ML estimates for real and hypothetical materials:

ML-r2SCAN with HSE06's shift predicts that melt-quenched amorphous (Nb2O5)0.695(GeO2)0.305 (remark: a learned potential made the glass; this method failed a lab check) has an estimated Eg (Tauc) of 4.25 eV.

ML-r2SCAN with hybrid band edges predicts that a-Be0.5Si0.5O1.29N0.14 on a 1L tungsten disulfide substrate (remark: a learned potential made the glass; this method failed a lab check) has a conduction-band offset ΔEc (barrier for electrons) of 2.64 eV.

ML-r2SCAN predicts that the (01-15) surface of Th4Mo3Ni in R-3m has a surface formation energy of 1.28 J/m2.

ML-r2SCAN gives monoclinic LiNb3O8 in No. 14 a bulk modulus K of 107 GPa.

ML-r2SCAN+rVV10 with HSE06 band edges gives sodium(110)/wurtzite-structured beryllium oxide (10−10) an n-type Schottky barrier height of 3.78 eV.

ML-r2SCAN+rVV10 gives copper aluminum disulfide (101) (I-42d) on a CaPdF6(01-12) (R-3) substrate (remark: this method failed a lab check) an interface separation energy of 1.45 J/m2.

ML-HSE06 with spin–orbit coupling gives the junction between AlAs0.875Sb0.125 and aluminum arsenide on AlP(110) (remark: this method failed a lab check) a VBM of AlAs0.875Sb0.125 relative to AlAs of 0.34 eV.

ML-HSE06 gives Nd incorporated on the Mg sublattice in tetragonal LiMgAl2Te4 in No. 82 (remark: further charges may be stable; 4f levels left out) a transition level ε(+/0) measured from the VBM of 1.60 eV.

ML-PBEsol predicts that La6Mg5 in Ibam has an electron-phonon resistivity at 300 K of 153 μΩ-cm.

ML-r2SCAN+rVV10 gives cerium(111)/rock salt-structured vanadium nitride (110) (remark: this method failed a lab check) a work of interfacial separation per unit area of 3.82 J/m2.

ML-r2SCAN+U and HSE06 gives triclinic Dy2Co(SO4)2(HfO3)2 in No. 2 an electronic dielectric constant of 3.24.

ML-r2SCAN gives Cs3Rh2O6 in R-3 a bulk modulus K of 42.2 GPa.

ML-r2SCAN+rVV10 predicts that melt-quenched amorphous (La2O3)0.489(ZrO2)0.473(Y2O3)0.038 (remark: a learned potential made the glass) has a ρ of 5.96 g/cm³.

an ML model of a learned potential gives melt-quenched amorphous Ga11Ge10Sb34S45 a ρ of 4.39 g/cm³.

ML-r2SCAN+rVV10 predicts that the hexagonal SSb (11-24) surface in No. 194 has an electron work function of 4.53 eV.

ML-HSE06 with spin–orbit coupling gives the junction between Si0.0625Ge0.9375 and In0.6875Al0.3125As0.4375P0.5625 on Si0.75Ge0.25(110) (remark: this method failed a lab check) a CBM of In0.6875Al0.3125As0.4375P0.5625 relative to Si0.0625Ge0.9375 of -0.09 eV.